Compound  Symmetry  System  Functional  Remark  ε(−1/0) − Ev [eV]
BaP₃  #12  silicon at the phosphorus position  ML-DD-RSH-CAM  further charges may be stable  0.4
Ag₂BeSiTe₄  #82  tellurium-on-silicon antisite defect  ML-r²SCAN with HSE06 band edges  further charges may be stable  1.2
InS  R3m  O on S's site  ML-r²SCAN+rVV10 with HSE06 band edges  further charges may be stable  1.9
LaAsO4  Cmcm  Mg on La's site  ML-r²SCAN with HSE06 band edges  further charges may be stable  1.6
scandium carbodiimide  #167  palladium at the scandium position  ML-HSE06  further charges may be stable  1.5
K₃Al₂As₃  #11  magnesium at the aluminum position  ML-HSE06  further charges may be stable  0.3
CuInTe2  Pmc21  Cu vacancy  ML-r²SCAN with HSE06 band edges  further charges may be stable  0.0
CuAtRu₃S₆  #58  phosphorus at the sulfur position  ML-r²SCAN with HSE06 band edges  further charges may be stable  0.1